ML-r²SCAN predicts that B12Fe57Ga9Mo22 glass (remark: a learned potential made the glass) has a formation energy per atom (E_form) of 0.12 eV atom⁻¹.
ML-r2SCAN+rVV10 predicts that amorphous In2O3-Ga2O3-WO3-Al2O3 (31.9 mol% WO3, 21.8 mol% Ga2O3 and 4.2 mol% Al2O3, balance In2O3) (remark: a learned potential made the glass) has a formation energy per atom (E_form) of -2.02 eV atom⁻¹.
ML-r2SCAN+rVV10 predicts that amorphous Si0.43N0.26C0.24H0.07 (density 2.905 g/cm³) (remark: a learned potential made the glass) has a formation energy per atom (E_form) of -0.40 eV atom⁻¹.
ML-r2SCAN+rVV10 gives amorphous Ge24Sb51Te25 (remark: a learned potential made the glass) a formation energy per atom (E_form) of 0.10 eV atom⁻¹.
ML-r2SCAN+rVV10 predicts that amorphous Co51Hf49 oxynitride with 5% N (remark: a learned potential made the glass) has a formation energy per atom (E_form) of -2.83 eV atom⁻¹.
ML-r2SCAN+rVV10 predicts that amorphous CaO-Al2O3 (29.9 mol% Al2O3, balance CaO) (remark: a learned potential made the glass) has a formation energy per atom (E_form) of -3.25 eV atom⁻¹.
ML-r2SCAN+rVV10 gives amorphous Al0.8Si0.1In0.1O1.55 (remark: a learned potential made the glass) a formation energy per atom (E_form) of -3.02 eV atom⁻¹.
ML-r2SCAN+rVV10 gives amorphous S27Si43Te30 (remark: a learned potential made the glass) a formation energy per atom (E_form) of -0.19 eV atom⁻¹.